Machine-learning estimates, not calculations

crystal, symmetry, system, theory, result
diamond cubic Si, -, interstitial Si next to interstitial Si, estimated HSE06, binding energy (attraction positive) for Si_i(0) + Si_i(0) → Si_i–Si_i(0) 3.64 eV
4H-SiC, P63mc, Sr_Si substitutional defect immediately neighbouring the Cl-on-Si substitution, ML-estimated HSE06, energy released by the reaction Cl_Si(0) + Sr_Si(-2) → Cl_Si–Sr_Si(-2) 1.2 eV
tetragonal SrTiO3, -, nearest-neighbour pair of a single P atom replacing O and the Ca_Sr substitutional defect, ML-estimated HSE06, binding energy (positive if they attract) (Ca_Sr(0) + P_O(+1) → Ca_Sr–P_O(+1)) 0.13 eV
monoclinic HfO2, -, B_Hf-Sr_Hf pair, ML-predicted HSE06, binding energy (positive if they attract) (B_Hf(-1) + Sr_Hf(-2) → B_Hf–Sr_Hf(-3)) 0.58 eV
diamond-cubic Ge, -, nearest-neighbour pair of S on the Ge sublattice and the Li_i defect, ML-estimated HSE06, complex binding energy for total charge -1 0.65 eV
cubic Sc2O3, -, nearest-neighbor pair of a sodium atom at an interstitial site and a Lu_Sc substitution, ML-predicted HSE06, binding energy (positive if they attract) (Lu_Sc(0) + Na_i(-1) → Lu_Sc–Na_i(-1)) 0.18 eV
wurtzite ZnO, P63mc, Ti_Zn-H_i complex, ML-HSE06, energy released by the reaction Ti_Zn(+2) + H_i(+1) → Ti_Zn–H_i(+3) -0.92 eV
wurtzite AlN, -, complex of a single Be atom replacing Al and Ta at a site normally held by Al at nearest-neighbour separation, ML-predicted HSE06, Fermi-level-dependent binding energy at the conduction band's bottom -0.02 eV
alpha-Al2O3, -, Sc on Al's site next to Ta on Al's site, surrogate HSE06, stabilization energy of the pair in Sc_Al(0) + Ta_Al(+1) → Sc_Al–Ta_Al(+1) 0.31 eV
HfSiO4, I41/amd, K replacing a Si atom next to Ta on the Hf site, surrogate HSE06, "energy lowering upon pairing, K_Si(-3) + Ta_Hf(+1) → K_Si–Ta_Hf(-2) 1.73 eV"
monoclinic ZrO2, -, F on O's site next to Sn on Zr's site, surrogate HSE06, binding energy of the -1 complex 0.71 eV
α-quartz SiO2, P3221, interstitial K atom and K at an interstitial site side by side, ML-predicted HSE06, binding energy with pair and constituents neutral 3.9 eV
zinc-blende ZnTe, -, Ga_Zn-Sc_Zn complex, estimated HSE06, binding energy with the Fermi level at mid-gap -0.16 eV
anatase (TiO2), -, Ga on Ti's site next to Mn on Ti's site, ML-estimated HSE06, binding energy of the complex formed via Ga_Ti(-1) + Mn_Ti(+2) → Ga_Ti–Mn_Ti(+1) 0.34 eV
β-Ga2O3, C2/m, complex of Re substituting for Ga and a single C atom replacing O at nearest-neighbour separation, ML-HSE06, binding energy (positive if they attract) (Fermi level at the conduction band's bottom) 1.17 eV
tetragonal rutile SnO2, -, Ta at a site normally held by Sn as a nearest neighbour of P on the Sn sublattice, ML-predicted HSE06, binding energy (Fermi level at the conduction band's bottom) -0.06 eV
zinc-blende GaAs, -, B on Ga's site next to interstitial C, estimated HSE06, binding energy when E_F lies at the valence band's top 0.93 eV
BN, F-43m, Hf at a site normally held by B next to the O-on-N substitution, ML-estimated HSE06, "energy lowering upon pairing, Hf_B(-1) + O_N(-1) → Hf_B–O_N(-2) 3.32 eV"
InGaZnO4, P2/m, "single Na atom replacing Ga paired with Sr substituting for Ga at nearest-neighbour distance, an ordered alloy", estimated HSE06, energy released by the reaction Na_Ga(-2) + Sr_Ga(-1) → Na_Ga–Sr_Ga(-3) -0.6 eV
wurtzite GaN, -, single O interstitial adjacent to Al occupying one Ga site, ML-estimated HSE06, binding energy (positive if they attract) (Al_Ga(0) + O_i(0) → Al_Ga–O_i(0)) 0.31 eV
2H-WSe2, -, complex of substitutional Nb on the W sublattice and Zn at a W site, surrogate HSE06, association energy for Nb_W(-1) + Zn_W(-1) → Nb_W–Zn_W(-2) -0.29 eV
HfZrO4, Pc, "Sc_Hf-Zr_i pair, an ordered alloy", estimated HSE06, pair binding energy for a Fermi level at the conduction band's bottom 0.11 eV
cubic Y2O3, Ia-3, hafnium substituting for yttrium paired with molybdenum in place of one yttrium atom, estimated HSE06, binding energy (positive if they attract) (Hf_Y(0) + Mo_Y(-1) → Hf_Y–Mo_Y(-1)) 0.64 eV
"zircon, ZrSiO4", -, complex of lutetium on the zirconium site and an oxygen atom occupying a zirconium site, ML-estimated HSE06, "energy lowering upon pairing, Lu_Zr(0) + O_Zr(+2) → Lu_Zr–O_Zr(+2) 0.68 eV"